## a-SiO2/a-HfO2 heterostructure with a ternary oxide interlayer of 50 cation% B and 50 cation% Mo
ML-DFT (r2SCAN) results
remark: a learned potential made the glass; this method failed a lab check; the HfO2 is largely crystalline
change in threshold voltage: -0.22 V

## strontium lanthanum oxide Sr2La2O5 in Pnma
ML-DFT (r2SCAN) results
high-frequency dielectric constant: 3.7

## Al3In2Sc2MnO12 in P-6m2
ML-r2SCANh results
ΔE_f: -2.9 eV per atom

## thallium yttrium telluride TlYTe2 in R-3m, (10-14) surface, from the bulk band edges
ML-r2SCAN+rVV10 results
valence band maximum below the vacuum level: 4.0 eV

## β-Al1.25In0.25Ga0.5O3/β-(AlxGa1−x)2O3 (x = 0.25), coherently strained to (001)-oriented β-Al0.5In0.25Ga1.25O3
an ML model of a dielectric-dependent hybrid + SOC results
remark: this method failed a lab check
hole barrier from β-Al1.25In0.25Ga0.5O3 into β-Al0.5Ga1.5O3: -0.2 eV

## HfO7N2 in C2/c, evaluated at temperature T = 300 K
ML-r2SCAN+rVV10 results
κ_L (isotopically pure): 1.4 W m-1 K-1

## Ga0.5Ti0.5O1.75 glass
ML-r2SCAN+rVV10 results
remark: a learned potential made the glass
formation energy: -2.7 eV per atom

## gold gallium sulfide AuGaS2 in P6_3/mmc
ML-r2SCAN+rVV10 results
bulk modulus B_0: 85 GPa

## I-42d CuInTe2(001) on R-3m Ba2NF(10-14)
ML-r2SCAN+rVV10 with HSE06 band edges results
hole barrier from CuInTe2 into Ba2NF: 0.3 eV

## Ca2Pt3O8 in C2, at 300 K
ML-r2SCAN+U results
κ_L (isotopically pure): 16 W m-1 K-1

## intermetallic Cu3La6Zn in P2_1/m
ML-DFT (r2SCAN) results
plasma frequency: 1.8 eV

## H10C7O in P-1
ML-DFT (r2SCAN) results
electronic part of the relative permittivity at the r²SCAN level: 2.7

## cesium radium barium oxide Cs2Ra2BaO4 in C2/m
ML-DFT (r2SCAN) results
modulus of rigidity: 11 GPa

## Si0.54Mg0.28Al0.18O1.63 glass
ML-r2SCAN+rVV10 results
remark: a learned potential made the glass
Young's modulus: 90 GPa

## intermetallic Lu2Au2Nb (201) in P4/mbm
an ML model of the study of adsorption in HSE06+D4 (starting from r2SCAN's structures) results
HSE06+D4 adsorption energy of nitrogen: -2.5 eV

## Sr2Al2Se5 in Cmcm, (011) surface
ML-r2SCAN+rVV10 results
surface energy: 0.5 J/m²

## crystalline HfN gate on HfO2
ML-DFT (r2SCAN) results
remark: a learned potential made the glass
unrelaxed work of adhesion: 2.8 J/m²

## Ti2KN in P63/mmc
ML-DFT (r2SCAN) results
bulk resistivity at room temperature: 22 μΩ·cm

## titanium tin oxide Ti4SnO2 in Cmcm, (010) surface
ML-DFT (r2SCAN) results
adsorption energy E_ads of S at the r2SCAN level: -3.2 eV

## 2L-Si3Br8
ML-r2SCAN+rVV10 results
remark: this method failed a lab check
reversible work of separation per unit interface area: 0.16 J/m²

## calcium magnesium telluride CaMg2Te3 in F-43m
ML-r2SCAN, averaged at 300 K, over all directions results
average hole effective mass: 1.8 m₀

## SiYTaOxNy glass (Si:Y:Ta = 45:34:21, O:N = 75:25)
ML-DFT (r2SCAN) results
remark: a learned potential made the glass
formation energy: -2.7 eV per atom

## Sc5Sn4P22Ru19Pt in P1
ML-DFT (r2SCAN) results
bulk modulus B_0: 168 GPa

## Gd2AgSi3 in Fddd
ML-r2SCAN+rVV10 results
modulus of rigidity: 66 GPa